Machine-learning estimates, not calculations

| Formula | Theory | Remark | Work of separation [J/m^2] |
|---|---|---|---|
| Be(0001)/ilmenite-structured MgTiO₃(101̄4) | estimated r2SCAN+rVV10 | this method failed a lab check: a work of adhesion's change between two substrates | 1.1 |
| tetragonal ZnGeP₂(101)/orthorhombic Gd₃NbO₇(111) interface | estimated r2SCAN+rVV10 | - | 1.2 |
| Fm-3m Li2Te(111) on R-3 CaMgC2O6(10-14) | estimated r2SCAN+rVV10 | - | 0.7 |
| hexagonal Hf₂S(0001)/cubic PbSe(100) interface | estimated r2SCAN+rVV10 | this method failed a lab check: work of separation | 2.7 |
| orthorhombic WTe₂(001)/hexagonal LaCu₂(101̄1) interface | estimated r2SCAN+rVV10 | - | 1.1 |
| fcc Cu(111)/tetragonal Ti₅Te₄(110) interface | estimated r2SCAN+rVV10 | - | 1.5 |
| hexagonal TiB₂(0001)/rhombohedral Ti₈C₅(011̄5) interface | estimated r2SCAN+rVV10 | - | 4.5 |
| γ-Ni(100)/hexagonal Ti₃Se₄(112̄0) interface | estimated r2SCAN+rVV10 | - | 2.1 |
| bcc Cs(100)/tetragonal Ba₃In₂O₆(001) interface | estimated r2SCAN+rVV10 | this method failed a lab check: work of separation | 0.4 |
| hexagonal Ru(0001)/rhombohedral LaCuO₂(011̄2) interface | estimated r2SCAN+rVV10 | this method failed a lab check: work of separation | 1.6 |
| P4/mmm CoPt(001) on P21/c LaTaO4(100) | estimated r2SCAN+rVV10 | this method failed a lab check: work of separation | 1.2 |
| tetragonal SrGa₄(101)/hexagonal NbN(101̄2) interface | estimated r2SCAN+rVV10 | - | 3.2 |
| hexagonal MoN(101̄0)/cubic TmMg(100) interface | estimated r2SCAN+rVV10 | - | 3.6 |
| orthorhombic In₄Se₃(010)/monoclinic BiSe₂(100) interface | estimated r2SCAN+rVV10 | - | 0.6 |
| Zr(0001)/TiO₂(101) (anatase type) | estimated r2SCAN+rVV10 | this method failed a lab check: a work of adhesion's change between two substrates | 2.7 |
| hexagonal YCuO₂(112̄2)/cubic SnF₃(100) interface | estimated r2SCAN+rVV10 | - | 1.1 |